# Learned estimates of DFT results

We ran ML-r2SCAN on a dilute Pt solute in Zr in Fm-3m and found that its heat of solution from its element is -1.6 eV. When a stack with Ac oxide between amorphous SiO2 and amorphous HfO2 at a coverage of 10.9×10¹⁴ cations/cm² is calculated with ML-r2SCAN (remark: a learned potential made the glass; this method failed a lab check; the HfO2 is largely crystalline), the threshold shift is -0.60 V. When ZrO2 covered by crystalline AuNi is calculated with ML-r2SCAN (remark: a learned potential made the glass), the unrelaxed work of separation is 1.1 J/m². When a film of ZrTiO3 on 1L-MoS2 is calculated with ML-r2SCAN with hybrid band edges (remark: a learned potential made the glass; this method failed a lab check), the electron barrier is 1.3 eV. When the (101) surface of Ti2AgLu in P4/mmm is calculated with ML-RPBE, the adsorption energy of O by RPBE is -3.2 eV. When Ga4CuO7 in Pmn21 is calculated with ML-r2SCAN, the electronic permittivity is 3.5. We ran ML-r2SCAN+rVV10 on the (10-10) surface of TiW7 in R-3m and found that its work function is 4.3 eV. We ran ML-r2SCAN+rVV10 with HSE06 band edges on the Zr5Ge3(0001) [P63/mcm]/Cu2O(110) [Pn-3m] contact (remark: this method failed a lab check) and found that its electron barrier is 0.6 eV. We ran ML-r2SCAN with HSE06 band edges on Mg on Al's site in Al2O3 in C2/m (remark: further charges may be stable) and found that its transition level above valence band (0/-1) is 1.4 eV. We ran ML-r2SCAN+rVV10 on amorphous Al55La29Hf16 oxynitride with 46% N (remark: a learned potential made the glass) and found that its Young's modulus is 124 GPa. We ran ML-r2SCAN+U on a neutral oxygen vacancy in Mn7O12 in Im-3, No. 204 (at the O-rich extreme) and found that its formation energy is 2.6 eV. When Cs2CoGaO4 in P3 (at 300 K) is calculated with ML-r2SCAN+U, the isotopically pure lattice thermal conductivity is 1.6 W/(m K). When the ScS(100) [Fm-3m]/HfSiO4(110) [I41/amd] contact, coincidence cell 2 is calculated with ML-r2SCAN+rVV10 with HSE06 band edges (remark: this method failed a lab check), the electron barrier is 1.4 eV. We ran ML-r2SCAN on the (100) surface of Sc3PTe3 in P21/m, No. 11 and found that its surface energy is 0.4 J/m². When Al2O3 covered by Ni3Ag is calculated with ML-r2SCAN (remark: a learned potential made the glass; this method failed a lab check), the effective work function is 4.2 eV. We ran ML-r2SCAN+rVV10 on amorphous Mg51Si49 oxynitride with 41% N (remark: a learned potential made the glass) and found that its Young's modulus is 144 GPa. We ran ML-r2SCAN+rVV10 on the RuO2(110) [P42/mnm]/BaAg5(11-21) [P6/mmm] interface (remark: this method failed a lab check) and found that its work of separation is 2.0 J/m². We ran ML-r2SCAN on FeNbTi6Ge10 in P1, No. 1 and found that its bulk modulus is 130 GPa. When V_B migration in IrCaBN in P4/nmm, No. 129 (path: the easiest) is calculated with ML-r2SCAN on a learned potential's paths, the migration barrier is 2.1 eV. When In0.8125Ga0.1875P/In0.4375Al0.5625As on GaP0.6875Sb0.3125(001) is calculated with ML-HSE06+SOC (remark: this method failed a lab check), the hole barrier from the first layer into the second is -0.2 eV. When amorphous B51Al29Zn20 oxide is calculated with ML-r2SCAN+rVV10 (remark: a learned potential made the glass), the density is 2.9 g/cm³. We ran ML-r2SCAN+rVV10 on amorphous Si-Ca-P-O (cation ratio Si:Ca:P = 50:38:12) (remark: a learned potential made the glass) and found that its formation energy is -3.1 eV/atom. We ran ML-r2SCAN+rVV10 on ordered Ga0.8Al0.2N in R3m, No. 160 and found that its hole mass is 1.4 m_e. When ordered Mg0.5Cd0.25Zn0.25Se in I-42m, No. 121 is calculated with ML-r2SCAN+rVV10, the mean electron effective mass is 0.18 electron masses.